{"compound": "MgGa₂O₄(0001)", "space_group": "P-3m1, no. 164", "method": "ML-r²SCAN+rVV10", "ionisation energy [eV]": 6.62}
{"compound": "HfPd3 on AlGaN2(000-1)", "method": "ML-DFT (r2SCAN)", "γ_int [J/m2]": 2.02}
{"compound": "CaZn₂Ge₂", "space_group": "P3, no. 143", "method": "ML-DFT (r2SCAN)", "ρ(300 K) [μΩ-cm]": 48}
{"compound": "LiYMn₂Fe₂As₃", "space_group": "R-3, no. 148", "method": "ML-DFT (r2SCAN)", "modulus of elasticity in shear [GPa]": 44.3}
{"compound": "Mo₄NiP(011)", "space_group": "Immm, no. 71", "method": "ML-DFT (r2SCAN)", "vacuum work function [eV]": 4.43}
{"compound": "Mn₁₀Rh₃Au₄", "space_group": "P222, no. 16", "method": "ML-DFT (r2SCAN)", "plasma energy ħω_p [eV]": 2.39}
{"compound": "BaGeₓSn₁₋ₓO₃ (x = 0.25)/SrZrₓHf₁₋ₓO₃ (x = 0.75) heterojunction (substrate: BaZr₀.₂₅Ti₀.₇₅O₃(001))", "method": "an ML model of a dielectric-dependent hybrid + spin-orbit coupling", "remark": "this method failed a lab check", "Ec(second layer) - Ec(first layer) [eV]": 3.44}
{"compound": "Sb₄Te₅Se₅(123)", "space_group": "C2/m, no. 12", "method": "ML-DFT (r2SCAN)", "ionisation energy [eV]": 5.07}